Estimated by a model fitted to DFT

ML-estimated r2SCAN+rVV10 run on rhombohedral B(10-11) with a tetragonal Mo2N(100) overlayer (remark: this method failed a lab check: work of separation) finished: work of separation = 3.4 J/m²
ML-estimated r2SCAN+rVV10 run on I4/mmm MoSi2(110) on C2/m Ni3Sn4(001) finished: work of separation = 2.7 J/m²
ML-estimated r2SCAN+rVV10 run on tetragonal Zr3Ge(100) with a rhombohedral perovskite LaCuO3(10-14) overlayer finished: work of separation = 5.7 J/m²
ML-estimated r2SCAN+rVV10 run on Fm-3m YB12(111) on Fm-3m Na2Te(111) (remark: this method failed a lab check: work of separation) finished: work of separation = 0.5 J/m²
ML-estimated r2SCAN+rVV10 run on cubic YH2(111) with a hexagonal Tm(10-11) overlayer finished: work of separation = 1.9 J/m²
ML-estimated r2SCAN+rVV10 run on La2SiO5(100) (X1 oxyorthosilicate type)/Li(110) interface (remark: this method failed a lab check: a work of adhesion's change between two substrates) finished: work of separation = 1 J/m²
ML-estimated r2SCAN+rVV10 run on orthorhombic Pd3S(110) with a cubic NbC(100) overlayer finished: work of separation = 2.2 J/m²
ML-estimated r2SCAN+rVV10 run on Fm-3m TaC(100) on R-3m Bi3Se4(0001) finished: work of separation = 1.3 J/m²